# Properties predicted by machine learning for materials that may not exist (not calculations)

Task: estimate the ML-r²SCAN+rVV10 with HSE06 band edges result for Fm-3m KF(100) on P42/nmc HgI2(001).
Answer: conduction band offset (KF relative to HgI₂) 4.8 eV

Task: estimate the ML-r²SCAN+rVV10 with HSE06 band edges result for AgGaTe₂(101) on a SrGd₂O₄(101) substrate (remark: 4f levels left out).
Answer: conduction band offset (AgGaTe₂ relative to SrGd₂O₄) -2.0 eV

Q: What does ML-r²SCAN+rVV10 with HSE06 band edges give for P-1 HfZrO4(001) [baddeleyite (001)] on F-43m GaAs(100)?
A: The conduction band offset (HfZrO₄ relative to GaAs) is 0.3 eV.

Task: estimate the ML-r²SCAN+rVV10 with HSE06 band edges result for GeSb₂Te₄(0001) on a RbSmO₂(0001) substrate (remark: 4f levels left out).
Answer: conduction band offset (GeSb₂Te₄ relative to RbSmO₂) -4.4 eV

Q: What does ML-r²SCAN+rVV10 with HSE06 band edges give for Si₃Ge(112) [diamond structure (110)] on a MgGeP₂(110) substrate?
A: The conduction band offset (Si₃Ge relative to MgGeP₂) is -0.4 eV.

Q: What does ML-r²SCAN+rVV10 with HSE06 band edges give for Ag₂MoO₄(110) on a LaGaO₃(001) substrate?
A: The conduction band offset (Ag₂MoO₄ relative to LaGaO₃) is -1.6 eV.

Q: What does ML-r²SCAN+rVV10 with HSE06 band edges give for Bi₁₂GeO₂₀(110) on an orthorhombic LuAlO₃(100) substrate?
A: The conduction band offset (Bi₁₂GeO₂₀ relative to LuAlO₃) is -3.4 eV.

Q: What does ML-r²SCAN+rVV10 with HSE06 band edges give for F-43m AlAs(110) on I41/a CaMoO4(001)?
A: The conduction band offset (AlAs relative to CaMoO₄) is 0.9 eV.

Q: What does ML-r²SCAN+rVV10 with HSE06 band edges give for Fm-3m BaSe(100) on Fd-3m Ge(110)?
A: The conduction band offset (BaSe relative to Ge) is 0.1 eV.

Q: What does ML-r²SCAN+rVV10 with HSE06 band edges give for F-43m InP(110) on P-1 Fe3Al2Si3(001)?
A: The conduction band offset (InP relative to Fe₃Al₂Si₃) is -0.4 eV.

Q: What does ML-r²SCAN+rVV10 with HSE06 band edges give for rhombohedral Ga₂O₃(011̄2) on a monoclinic Ga₂O₃(100) substrate?
A: The conduction band offset (film relative to the substrate) is 0.5 eV.

Q: What does ML-r²SCAN+rVV10 with HSE06 band edges give for Ca₃BiN(100) on an AgInS₂(110) substrate?
A: The conduction band offset (Ca₃BiN relative to AgInS₂) is 0.9 eV.